Machine-learning estimates, not calculations

## titanium(IV) oxide in P42/mnm, interstitial germanium (Ge_i) diffusion, rutile, q=0
ML-estimated r2SCAN meta-GGA results
migration barrier: 0.73 eV

## GaP in F-43m, Y migration by the interstitial mechanism, zinc-blende, charge +1
ML-predicted r2SCAN meta-GGA results
migration barrier: 1.4 eV

## ZnS in F-43m, Hf migration by the interstitial mechanism, zinc-blende, charge 0
surrogate r2SCAN meta-GGA results
migration barrier: 1.2 eV

## zinc telluride in F-43m, vacancy-mediated carbon diffusion on the tellurium sublattice, zinc-blende, q=+2
surrogate HSE06 hybrid DFT results
migration barrier: 1.71 eV

## gallium sesquioxide in C2/m, vacancy-mediated antimony diffusion on the gallium sublattice, β-phase, q=-3
ML-estimated HSE06 hybrid DFT results
migration barrier: 2.58 eV

## germanium(IV) oxide in P3121, interstitial arsenic (As_i) diffusion, α-quartz, q=+1
ML-estimated r2SCAN meta-GGA results
migration barrier: 0.91 eV

## zirconium(IV) silicate in I41/amd, interstitial bromine (Br_i) diffusion, zircon-type, q=+1
ML-r2SCAN meta-GGA results
migration barrier: 0.28 eV

## BAs in F-43m, Br migration by the interstitial mechanism, zinc-blende, charge -1
ML-r2SCAN meta-GGA results
migration barrier: 1.73 eV

## carborundum in P63mc, vacancy-mediated oxygen diffusion on the silicon sublattice, 4H, q=-1
surrogate r2SCAN meta-GGA results
migration barrier: 5.13 eV

## cadmium(II) telluride in F-43m, vacancy-mediated silicon diffusion on the cadmium sublattice, zinc-blende, q=-2
ML-HSE06 hybrid DFT results
migration barrier: 1.72 eV

## Al2O3 in R-3c, Sc migration by the interstitial mechanism, corundum, charge +3
surrogate r2SCAN meta-GGA results
migration barrier: 3.62 eV

## yttrium oxide fluoride in R-3m, interstitial antimony (Sb_i) diffusion, rhombohedral, q=-1
ML-r2SCAN meta-GGA results
migration barrier: 1.14 eV

## trisilicon tetranitride in P63/m, interstitial tantalum (Ta_i) diffusion, β-phase, q=+3
ML-predicted HSE06 hybrid DFT results
migration barrier: 0.74 eV

## lanthanum aluminium oxide in R-3c, interstitial molybdenum (Mo_i) diffusion, rhombohedral, q=0
ML-predicted r2SCAN meta-GGA results
migration barrier: 1.6 eV

## AlAs in F-43m, Pd migration by the interstitial mechanism, zinc-blende, charge 0
ML-predicted r2SCAN meta-GGA results
migration barrier: 0.5 eV

## aluminium nitride in P63mc, vacancy-mediated tantalum diffusion on the aluminum sublattice, wurtzite, q=-1
ML-predicted r2SCAN meta-GGA results
migration barrier: 2.95 eV

## CaF2 in Fm-3m, Sb migration by the interstitial mechanism, fluorite-type, charge -1
estimated HSE06 hybrid DFT results
migration barrier: 0.7 eV

## hafnium zirconate in Pc, interstitial nitrogen (N_i) diffusion, ordered ferroelectric, q=-1
ML-estimated r2SCAN meta-GGA results
migration barrier: 0.91 eV

## indium monophosphide in F-43m, interstitial tellurium (Te_i) diffusion, zinc-blende, q=0
ML-estimated r2SCAN meta-GGA results
migration barrier: 0.9 eV

## gallium monoarsenide in F-43m, interstitial beryllium (Be_i) diffusion, zinc-blende, q=0
ML-estimated HSE06 hybrid DFT results
migration barrier: 0.89 eV

## hafnium(IV) silicate in I41/amd, interstitial vanadium diffusion, zircon-type, q=0
estimated r2SCAN meta-GGA results
migration barrier: 0.87 eV

## gallium mononitride in P63mc, interstitial zirconium (Zr_i) diffusion, wurtzite, q=+4
ML-HSE06 hybrid DFT results
migration barrier: 1.74 eV

## gallium(III) antimonide in F-43m, interstitial phosphorus (P_i) diffusion, zinc-blende, q=+1
estimated HSE06 hybrid DFT results
migration barrier: 0.63 eV

## ZrO2 in P21/c, Co migration by the interstitial mechanism, monoclinic, charge +1
estimated r2SCAN meta-GGA results
migration barrier: 2.65 eV

## hafnium(IV) oxide in Pca21, vacancy-mediated beryllium diffusion on the hafnium sublattice, polar orthorhombic, q=-6
ML-r2SCAN meta-GGA results
migration barrier: 2.01 eV

## lanthanum sesquioxide in P-3m1, interstitial nickel (Ni_i) diffusion, hexagonal, q=+1
surrogate r2SCAN meta-GGA results
migration barrier: 0.77 eV

## titanium disilicide in Fddd, vacancy-mediated phosphorus diffusion on the titanium sublattice, C54
surrogate r2SCAN meta-GGA results
migration barrier: 3.31 eV

## red copper oxide in Pn-3m, interstitial tantalum (Ta_i) diffusion, cuprite, q=+3
ML-predicted r2SCAN meta-GGA results
migration barrier: 0.87 eV

## elemental silicon in Fd-3m, vacancy-mediated manganese diffusion on the silicon sublattice, diamond-cubic, q=0
ML-r2SCAN meta-GGA results
migration barrier: 1.38 eV

## strontium titanium trioxide in I4/mcm, vacancy-mediated tellurium diffusion on the oxygen sublattice, tetragonal, q=+2
estimated r2SCAN meta-GGA results
migration barrier: 1.61 eV

## disilicon dinitride oxide in Cmc21, interstitial manganese (Mn_i) diffusion, orthorhombic, q=+1
ML-HSE06 hybrid DFT results
migration barrier: 0.36 eV

## LiTaO3 in R3c, Cd migration by the interstitial mechanism, rhombohedral, charge +2
surrogate HSE06 hybrid DFT results
migration barrier: 1.8 eV